Estimated by a model fitted to DFT

With ML-predicted HSE06, we obtain for the Cl_C-F_i pair in diamond (remark: shallow levels aren't counted) a 0/-1 level relative to the VBM of 4.59 eV.